Surrogate-model predictions for known or invented materials (not simulated directly):

ML-r2SCAN with HSE06 band edges run on Mg2ZnP2 (P3m1), interstitial Mg, in the growth that favours it most (remark: further charges may be stable) finished: defect formation energy with E_F halfway between the VBM and CBM = 2.1 eV
ML-r2SCAN+rVV10 with HSE06 band edges run on CdMgTe2 (I-42d, tetragonal), H interstitial defect (H_i), growth conditions giving the lowest defect formation energy (remark: further charges may be stable) finished: defect formation energy with E_F halfway between the VBM and CBM = 2.0 eV
an ML model of the study of a defect (r2SCAN+rVV10, against HSE06's band edges) run on SnHgAg2TeS3 (Cm, monoclinic), Li interstitial defect (Li_i) (remark: further charges may be stable) finished: formation energy of the defect with the Fermi level at mid-gap, under growth conditions that favour it = 0.4 eV
an ML model of the study of a defect (r2SCAN+rVV10, against HSE06's band edges) run on ScSb3Te6 (R-3m), As on Te's site (remark: further charges may be stable) finished: formation energy of the defect with the Fermi level at mid-gap, under growth conditions that favour it = 0.2 eV
an ML model of the study of a defect (r2SCAN, against HSE06's band edges) run on Be6SiC4 (P-4m2), Li on Be's site (remark: further charges may be stable) finished: formation energy of the defect with the Fermi level at mid-gap, under growth conditions that favour it = 0.5 eV
an ML model of the study of a defect (r2SCAN+rVV10, against HSE06's band edges, with one trapped carrier's self-interaction removed) run on In2Ba4Te2S5 (P4/mbm, tetragonal), Nd-for-Ba substitution (NdBa) (remark: further charges may be stable) finished: formation energy of the defect with the Fermi level at mid-gap, under growth conditions that favour it = 0.5 eV
ML-r2SCAN+rVV10 with HSE06 band edges run on MgTe2 (Pa-3), F on Te's site, in the growth that favours it most (remark: further charges may be stable) finished: defect formation energy with E_F halfway between the VBM and CBM = 1.6 eV
ML-r2SCAN with HSE06 band edges run on MgB2C4 (C2/c), Ge on C's site, in the growth that favours it most (remark: further charges may be stable) finished: defect formation energy with E_F halfway between the VBM and CBM = 3.2 eV
ML-r2SCAN+rVV10 with HSE06 band edges run on CuYCaTeSe2 (Cmcm, orthorhombic), vacancy on the Ca sublattice (VCa), growth conditions giving the lowest defect formation energy (remark: further charges may be stable) finished: defect formation energy with E_F halfway between the VBM and CBM = 0.3 eV
an ML model of the study of a defect (r2SCAN+rVV10, against HSE06's band edges) run on In2AsP (P-4m2, tetragonal), Na interstitial defect (Na_i) (remark: further charges may be stable) finished: formation energy of the defect with the Fermi level at mid-gap, under growth conditions that favour it = 0.3 eV
ML-r2SCAN with HSE06 band edges run on barium fluoride chloride (P4/nmm, tetragonal), Y-for-Ba substitution (YBa), growth conditions giving the lowest defect formation energy (remark: further charges may be stable) finished: defect formation energy with E_F halfway between the VBM and CBM = -1.4 eV
an ML model of the study of a defect (r2SCAN, against HSE06's band edges) run on orthorhombic tritantalum pentanitride, Se interstitial defect (Se_i) (remark: further charges may be stable) finished: formation energy of the defect with the Fermi level at mid-gap, under growth conditions that favour it = 3.6 eV
an ML model of the study of a defect (r2SCAN+rVV10, against HSE06's band edges) run on As2Te3 (R-3m), interstitial H (remark: further charges may be stable) finished: formation energy of the defect with the Fermi level at mid-gap, under growth conditions that favour it = 1.5 eV
an ML model of the study of a defect (r2SCAN+rVV10, against HSE06's band edges) run on Be2Cu3B3Te8 (P-4, tetragonal), H interstitial defect (H_i) (remark: further charges may be stable) finished: formation energy of the defect with the Fermi level at mid-gap, under growth conditions that favour it = 1.0 eV
ML-r2SCAN with HSE06 band edges run on Rb2Li14Pb3O14 (Immm), Y on Rb's site, in the growth that favours it most (remark: further charges may be stable) finished: defect formation energy with E_F halfway between the VBM and CBM = 2.2 eV
ML-r2SCAN+rVV10 with HSE06 band edges run on MgInAlSe4 (I-4), F on Se's site, in the growth that favours it most (remark: further charges may be stable) finished: defect formation energy with E_F halfway between the VBM and CBM = 1.6 eV
an ML model of the study of a defect (r2SCAN, against HSE06's band edges, with one trapped carrier's self-interaction removed) run on indium sulphide (Fddd, orthorhombic), Si-for-In substitution (SiIn) (remark: further charges may be stable) finished: formation energy of the defect with the Fermi level at mid-gap, under growth conditions that favour it = -0.1 eV
ML-r2SCAN with HSE06 band edges run on gallium sesquisulfide (Cc, monoclinic), interstitial S (S_i), growth conditions giving the lowest defect formation energy (remark: further charges may be stable) finished: defect formation energy with E_F halfway between the VBM and CBM = 1.6 eV
an ML model of the study of a defect (r2SCAN, against HSE06's band edges) run on Mn2SeTe (I-42d), I on Te's site (remark: further charges may be stable) finished: formation energy of the defect with the Fermi level at mid-gap, under growth conditions that favour it = 0.7 eV
ML-r2SCAN with HSE06 band edges run on CdZn2S3 (Cc), Nd on Zn's site, in the growth that favours it most (remark: further charges may be stable) finished: defect formation energy with E_F halfway between the VBM and CBM = 1.1 eV
ML-r2SCAN with HSE06 band edges run on MgSiAsP (Cc, monoclinic), Li-for-Mg substitution (LiMg), growth conditions giving the lowest defect formation energy (remark: further charges may be stable) finished: defect formation energy with E_F halfway between the VBM and CBM = 0.6 eV
ML-r2SCAN+rVV10 with HSE06 band edges run on MgGeSb2 (I-42d), Dy on Mg's site, in the growth that favours it most (remark: further charges may be stable) finished: defect formation energy with E_F halfway between the VBM and CBM = 2.0 eV
ML-r2SCAN with HSE06 band edges run on CrKSe2 (Fd-3m, cubic), As-for-Se substitution (AsSe), growth conditions giving the lowest defect formation energy (remark: further charges may be stable) finished: defect formation energy with E_F halfway between the VBM and CBM = 1.0 eV
ML-r2SCAN with HSE06 band edges run on ZnY2S4 (Pnma, orthorhombic), Zn-on-Y antisite (ZnY), growth conditions giving the lowest defect formation energy (remark: further charges may be stable) finished: defect formation energy with E_F halfway between the VBM and CBM = 0.8 eV
ML-r2SCAN with HSE06 band edges run on Al2CuAgO4 (P-6m2, hexagonal), Li interstitial defect (Li_i), growth conditions giving the lowest defect formation energy (remark: further charges may be stable) finished: defect formation energy with E_F halfway between the VBM and CBM = 2.9 eV
ML-r2SCAN with HSE06 band edges run on RaGeO3 (P-1, triclinic), vacancy on the O sublattice (VO), growth conditions giving the lowest defect formation energy (remark: further charges may be stable) finished: defect formation energy with E_F halfway between the VBM and CBM = 0.4 eV
an ML model of the study of a defect (r2SCAN, against HSE06's band edges) run on CaBaSe2 (Fm-3m, cubic), H interstitial defect (H_i) (remark: further charges may be stable) finished: formation energy of the defect with the Fermi level at mid-gap, under growth conditions that favour it = 1.8 eV
ML-r2SCAN with HSE06 band edges run on PbCO3 (Pnma), F on O's site, in the growth that favours it most (remark: further charges may be stable) finished: defect formation energy with E_F halfway between the VBM and CBM = 0.8 eV
ML-r2SCAN+rVV10 with HSE06 band edges run on Ge4Se3S (P-1, triclinic), C-for-Ge substitution (CGe), growth conditions giving the lowest defect formation energy (remark: further charges may be stable) finished: defect formation energy with E_F halfway between the VBM and CBM = 2.5 eV
ML-r2SCAN with HSE06 band edges run on aluminium oxide (C2/m, monoclinic), Na interstitial defect (Na_i), growth conditions giving the lowest defect formation energy (remark: further charges may be stable) finished: defect formation energy with E_F halfway between the VBM and CBM = 2.8 eV
ML-r2SCAN with HSE06 band edges run on Ga4CdAs4S (R3m, rhombohedral), As-on-S antisite (AsS), growth conditions giving the lowest defect formation energy (remark: further charges may be stable) finished: defect formation energy with E_F halfway between the VBM and CBM = 0.1 eV